Estimates, from a fitted model

# ML-estimated band gap [eV]; ML-estimated volume per atom [Å³]; ML-estimated incompressibility [GPa]
Al$_{0.23}$In$_{0.02}$B$_{0.06}$Ga$_{0.69}$N = 3.8, 11.0, 200
AgB3O5 = 4.1, 10.4, 78
Cu$_2$TeMoO$_7$ = 2.6, 13.4, 52
GdZn$_3$Cd$_6$P$_7$ = 1.0, 21, 68
K2RbPO4 = 6.1, 17.0, 38
Li3AsSe3 = 2.2, 21, 24
Na2TlP = 0.8, 24, 29
Fe$_{0.97}$Sn$_{0.03}$O = 1.6, 10.3, 150
BaGd$_4$Cd$_2$Se$_9$ = 1.9, 27, 55
Cs2Ti0.3Sn0.7I6 = 1.0, 44, 10
Ti$_{0.85}$Si$_{0.15}$O$_2$ = 3.2, 11.2, 190
NaZn$_3$SO$_6$ = 4.6, 12.4, 69
TbAlP$_2$ = 1.5, 21, 90
Hg$_3$Bi$_2$O$_6$ = 2.4, 16.8, 45
LaSO$_{0.7}$Cl$_{0.3}$ = 2.7, 21, 72
CuAl0.57Ga0.43S2 = 2.9, 18.6, 100